Surrogate-model predictions

Within ML-predicted HSE06, a P–K defect pair (P<sub>Sc</sub>–K<sub>i</sub>) in cubic scandia is found to have a complex binding energy (positive = bound) for P<sub>Sc</sub><sup>0</sup> + K<sub>i</sub><sup>+1</sup> -> (P<sub>Sc</sub>–K<sub>i</sub>)<sup>+1</sup> of 0.68 eV.
Within ML-estimated HSE06, a Ta–F defect pair (Ta<sub>Sn</sub>–F<sub>i</sub>) in rutile stannic oxide (P4<sub>2</sub>/mnm) is found to have a complex binding energy (positive = bound) for Ta<sub>Sn</sub><sup>+1</sup> + F<sub>i</sub><sup>-1</sup> -> (Ta<sub>Sn</sub>–F<sub>i</sub>)<sup>0</sup> of 0.77 eV.
A La–H defect pair (La<sub>Al</sub>–H<sub>i</sub>) in theta-aluminum oxide was studied in estimated HSE06, where its complex binding energy (positive = bound) for La<sub>Al</sub><sup>0</sup> + H<sub>i</sub><sup>-1</sup> -> (La<sub>Al</sub>–H<sub>i</sub>)<sup>-1</sup> equals 0.26 eV.
A P–Na defect pair (P<sub>Si</sub>–Na<sub>i</sub>) in silicon (Si) was studied in ML-HSE06, where its complex binding energy (positive = bound) for Fermi level at the conduction band minimum equals 0.07 eV.
Within ML-predicted HSE06, an Ag–N defect pair (AgGa–NAs) in gallium(III) arsenide (GaAs) is found to have a complex binding energy (positive = bound) for neutral pair from neutral constituents of 0.47 eV.
An As–Na defect pair (AsO–NaGe) in alpha-quartz germania was studied in ML-HSE06, where its complex binding energy (positive = bound) for As<sub>O</sub><sup>+1</sup> + Na<sub>Ge</sub><sup>+1</sup> -> (As<sub>O</sub>–Na<sub>Ge</sub>)<sup>+2</sup> equals 6.92 eV.
Within ML-predicted HSE06, a Ga–La defect pair (GaHf–LaHf) in HZO (HfZrO<sub>4</sub>) (Pc) (an ordered alloy) is found to have a complex binding energy (positive = bound) for Ga<sub>Hf</sub><sup>0</sup> + La<sub>Hf</sub><sup>+1</sup> -> (Ga<sub>Hf</sub>–La<sub>Hf</sub>)<sup>+1</sup> of 1.16 eV.
Within ML-estimated HSE06, an O–Ti defect pair (OF–TiCa) in α-calcium fluoride is found to have a complex binding energy (positive = bound) for O<sub>F</sub><sup>0</sup> + Ti<sub>Ca</sub><sup>+2</sup> -> (O<sub>F</sub>–Ti<sub>Ca</sub>)<sup>+2</sup> of 0.56 eV.
A La–Cu defect pair (La<sub>Zn</sub>–Cu<sub>i</sub>) in zinc telluride (ZnTe) was studied in surrogate HSE06, where its complex binding energy (positive = bound) for La<sub>Zn</sub><sup>+1</sup> + Cu<sub>i</sub><sup>+1</sup> -> (La<sub>Zn</sub>–Cu<sub>i</sub>)<sup>+2</sup> equals -0.13 eV.
Within surrogate HSE06, a B–Zn defect pair (BC–ZnC) in 4H-silicon carbide is found to have a complex binding energy (positive = bound) for B<sub>C</sub><sup>-1</sup> + Zn<sub>C</sub><sup>-2</sup> -> (B<sub>C</sub>–Zn<sub>C</sub>)<sup>-3</sup> of -0.89 eV.
Within ML-estimated HSE06, a Sc–H defect pair (Sc<sub>Ti</sub>–H<sub>i</sub>) in anatase titania is found to have a complex binding energy (positive = bound) for Fermi level at the host's own trapped hole's level of -0.15 eV.
Within ML-HSE06, a gallium divacancy (VGa–VGa) in beta-gallium(III) oxide (C2/m) is found to have a complex binding energy (positive = bound) for V<sub>Ga</sub><sup>-1</sup> + V<sub>Ga</sub><sup>-1</sup> -> (V<sub>Ga</sub>–V<sub>Ga</sub>)<sup>-2</sup> of 0.62 eV.
A Sr–C defect pair (Sr<sub>Zn</sub>–C<sub>i</sub>) in sphalerite (zinc sulphide) was studied in surrogate HSE06, where its complex binding energy (positive = bound) for Fermi level at the valence band maximum equals 0.42 eV.
Within estimated HSE06, a C–K defect pair (C<sub>Si</sub>–K<sub>i</sub>) in zinc blende SiGe (an ordered alloy) is found to have a complex binding energy (positive = bound) for C<sub>Si</sub><sup>0</sup> + K<sub>i</sub><sup>+1</sup> -> (C<sub>Si</sub>–K<sub>i</sub>)<sup>+1</sup> of 0.03 eV.
Within ML-predicted HSE06, an Ag–H defect pair (Ag<sub>Y</sub>–H<sub>i</sub>) in cubic yttria is found to have a complex binding energy (positive = bound) for Ag<sub>Y</sub><sup>+1</sup> + H<sub>i</sub><sup>+1</sup> -> (Ag<sub>Y</sub>–H<sub>i</sub>)<sup>+2</sup> of 0.24 eV.
A S–Cl defect pair (S<sub>As</sub>–Cl<sub>i</sub>) in aluminum arsenide (AlAs) was studied in ML-estimated HSE06, where its complex binding energy (positive = bound) for neutral pair from neutral constituents equals 1.89 eV.